# Output of a DFT surrogate for materials that may not exist (not calculations)

crystal; theory; remark; per-atom formation energy [eV/atom]
amorphous Ti66Se34; ML-r²SCAN+rVV10; a learned potential made the glass; -0.82
amorphous Nb38Hf36Zr26 oxide; ML-r²SCAN+rVV10; a learned potential made the glass; -3.35
91.9ZrO₂·8.1Al₂O₃ glass; ML-r²SCAN+rVV10; a learned potential made the glass; -3.60
glassy Cu₇₂La₁₈B₁₀; ML-r²SCAN; a learned potential made the glass; -0.07